Predictions of a model fitted to DFT for known or invented materials (not simulated directly)

| crystal | symmetry | system | method | remark | result |
|---|---|---|---|---|---|
| OsZr electrode on a-ZrO₂ | - | - | ML-r2SCAN meta-GGA | a learned potential made the glass | unrelaxed work of separation 3.8 J/m² |
| Ti₈V₇InN₁₄ | No. 38 | (001) slab | ML-r2SCAN meta-GGA | - | work function 3.6 eV |
| La₂Ni₃ on top of GaN(0001̄) | - | - | ML-r2SCAN with HSE06 band edges | this method failed a lab check | electron barrier 0.9 eV |
| K6Zr3Sc4Zn6S21 | P31c | - | ML-r2SCAN meta-GGA | - | hole mass 1.0 m_e |
| amorphous Ta$_{2}$O$_{5}$-BaO-Al$_{2}$O$_{3}$ (molar ratio 31.6:52.9:15.4) | - | - | ML-r2SCAN meta-GGA | a learned potential made the glass | static dielectric constant 13 |
| C | No. 194 | dilute-limit Ir incorporation | ML-r2SCAN+rVV10 | - | heat of solution from its element 5.6 eV |
| PtSn₂ on top of AlGaAs₂(001) | - | - | ML-r2SCAN meta-GGA | - | interface energy 0.8 J/m² |
| Li₄SiS₄ | No. 9 | - | ML-r2SCAN and r2SCAN+rVV10 | - | static dielectric constant 8 |
| Pd₆Zn₅Al | No. 71 | - | ML-r2SCAN meta-GGA | - | bulk modulus 163 GPa |
| Cu | No. 225 | dilute-limit B incorporation | ML-r2SCAN meta-GGA | - | heat of solution from its element 1.2 eV |
| Ag₂Au₂Zn₃ | No. 12 | (201̄) slab | ML-DFT (PBEsol) | - | work function 4.5 eV |
| crystalline NbPt electrode on a-Al₂O₃ | - | - | ML-r2SCAN meta-GGA | a learned potential made the glass | unrelaxed work of separation 2.9 J/m² |
| LaSeBr | No. 166 | - | ML-r2SCAN meta-GGA | - | bulk modulus 14 GPa |
| BaTiS₃ | No. 99 | sulfur vacancy hopping, ion charge: -2, path: the easiest | ML-r2SCAN on a learned potential's paths | - | migration barrier 0.6 eV |
| BaAl2Dy2O7 | R32 | Dy on Al's site | ML-HSE06 hybrid DFT | further charges may be stable; 4f levels left out | transition level above valence band (+1/0) 0.8 eV |
| monolayer SnO on As(0001) | - | - | ML-r2SCAN+rVV10 | - | unrelaxed work of separation 0.2 J/m² |
| bilayer AlGeTe3 | - | - | ML-r2SCAN+rVV10 | this method failed a lab check | work of separation 0.25 J/m² |
| CdLa₂O₆ | No. 12 | As_La | ML-DD-RSH-CAM | further charges may be stable | transition level above valence band (+1/0) 1.9 eV |
| AlAs0.625P0.375/Al0.375Ga0.625As0.75P0.25 on Al0.8125Ga0.1875P(001) | - | - | ML-HSE06+SOC | this method failed a lab check | electron barrier from the first layer into the second 0.4 eV |
| Ga(010) coating on V₂C(110) | - | - | ML-r2SCAN+rVV10 | this method failed a lab check | work of separation 3.3 J/m² |
| amorphous Si52H48 at 2.145 g/cm³ | - | - | ML-r2SCAN+rVV10 | a learned potential made the glass | Young's modulus 81 GPa |
| crystalline Ti₃MoN₄ electrode on a-SiO₂ | - | - | ML-r2SCAN meta-GGA | a learned potential made the glass | unrelaxed work of separation 0.8 J/m² |
| In | I4/mmm | dilute Cu solute | ML-r2SCAN meta-GGA | - | heat of solution from its element 0.8 eV |
| amorphous silicon boron oxynitride (Si₀.₉₂B₀.₀₈O₁.₂₈₄N₀.₄₅₁) | - | - | ML-r2SCAN with HSE06's shift | a learned potential made the glass; this method failed a lab check | predicted Tauc gap 5.6 eV |